{"compound": "P-6m2 NbN(10-11) on I4/mmm Ba2ZrS4(001)", "method": "ML-r2SCAN+rVV10", "interface dipole potential step ΔV [eV]": 1.3}